Properties predicted by machine learning for real and hypothetical materials.

At the ML-r2SCAN level, non-crystalline SrO-SiO2-Sc2O3 (27.1 mol% SiO2 and 4.2 mol% Sc2O3, balance SrO) (remark: a learned potential made the glass) shows a predicted energy gap including band tails of 3.7 eV.

According to ML-r2SCAN+rVV10 with HSE06 band edges, a tetragonal Nb5Te4 (100)/hexagonal CaAgP (10-10) stack (remark: this method failed a lab check) has a Schottky barrier height for electrons of 0.2 eV.

At the ML-r2SCAN, quasi-harmonic to first order level, RuCu7H6 (space group No. 225) shows a mean linear thermal expansion coefficient at 300 K from r2SCAN of 16 ppm/K.

According to ML-r2SCAN, La2MgPd4Si3 (space group No. 115) has a shear modulus of 37 GPa.